tetragonal AlCrFe2Se2O4 in P4/mmm; ML-r2SCAN+U; transverse contraction ratio: 0.30
monoclinic AgBa2F8 in P21/c; ML-DFT (r2SCAN); second-order elastic constant C66: 20 GPa